## SnGeS3 in Pnma, orthorhombic
ML-r2SCAN and r2SCAN+rVV10 results
low-frequency dielectric constant: 16.9

## Pr2Mg4NiMo2O12 in I41/a, tetragonal
ML-r2SCAN+U and HSE06 results
low-frequency dielectric constant: 19.1

## NaBa2Ho(AsO4)2 in P-3m1, trigonal
ML-r2SCAN meta-GGA results
low-frequency dielectric constant: 15.7

## KCaSiO3(OC) in P21, monoclinic
ML-r2SCANh results
low-frequency dielectric constant: 7.4

## Co2GeO4 in R-3m, rhombohedral
ML-r2SCAN+U and PBEsol+U results
low-frequency dielectric constant: 10.7

## KB3SeO7 in P21/c, monoclinic
ML-HSE06 hybrid DFT results
low-frequency dielectric constant: 5.85

## SrSmZn2MoN5 in P422
ML-r2SCAN and PBEsol+U results
low-frequency dielectric constant: 22.6

## B2Se3 in R32, rhombohedral
ML-r2SCAN and r2SCAN+rVV10 results
low-frequency dielectric constant: 5.49

## YInO3 in Pna21
ML-r2SCANh results
low-frequency dielectric constant: 16.5

## Sr2Mg2Sb2Se in I4/mmm, tetragonal
ML-r2SCAN and r2SCAN+rVV10 results
low-frequency dielectric constant: 19.6

## Te2AsC3Se3S in P312, trigonal
ML-r2SCAN and r2SCAN+rVV10 results
low-frequency dielectric constant: 16.7

## Na5NpO6 in C2/m, monoclinic
ML-r2SCAN meta-GGA results
low-frequency dielectric constant: 10.5